formula	symmetry	system	method	remark	transition level above valence band (+1/0) [eV]
barium fluorotitanate (BaTiF6)	R-3m	substitutional Cs on the Ba site (Cs_Ba)	ML-HSE	further charges may be stable	0.6
beryllium titanium nitride (BeTiN2)	I-42d	Be vacancy defect (Vac_Be)	ML-HSE	further charges may be stable	0.9
gallium sesquioxide (Ga2O3)	P61	O self-interstitial (O_i)	ML-r²SCAN with HSE06 band edges	further charges may be stable	1.4
cadmium hafnium nitride (CdHfN2)	P3m1	N self-interstitial (N_i)	ML-r²SCAN with HSE06 band edges	further charges may be stable	0.9
Al2Ge2O7	C2/c	substitutional N on the O site (N_O)	ML-HSE	further charges may be stable	1.6
yttrium bismuth tungsten oxide (Y6Bi17WO36)	P1	H at an interstitial site (H_i)	ML-HSE	further charges may be stable	1.5
YCuO2	R-3m	O vacancy	ML-DD-RSH-CAM	further charges may be stable	2.0
indium antimonate (InSbO4)	P21/c	substitutional Sn on the In site (Sn_In)	ML-HSE	further charges may be stable	2.7
Na8OBr3Cl3	R-3m	O self-interstitial (O_i)	ML-HSE	further charges may be stable	0.8
zirconium ruthenium beryllium silicide (ZrRuBeSi)	F-43m	antisite Zr on the Be sublattice (Zr_Be)	ML-r²SCAN with HSE06 band edges	further charges may be stable	1.1
barium magnesium gallium phosphide (Ba2MgGa2P4)	C2/m	substitutional Ge on the P site (Ge_P)	ML-r²SCAN with HSE06 band edges	further charges may be stable	0.2
In2O(PO4)	P-1	H at an interstitial site (H_i)	ML-DD-RSH-CAM	further charges may be stable	3.9
silicon(IV) oxide (SiO2)	P3221	substitutional C on the O site (C_O)	ML-r²SCAN with HSE06 band edges	further charges may be stable	2.1
Mg5CrSe6	C2/m	P on Cr's site	ML-HSE	further charges may be stable	0.8
Na2AlBO4	I-4	Al vacancy	ML-r²SCAN with HSE06 band edges	further charges may be stable	1.7
ordered In0.5Ga1.5O3	P-1	substitutional Br on the O site (Br_O)	ML-r²SCAN with HSE06 band edges	further charges may be stable	3.7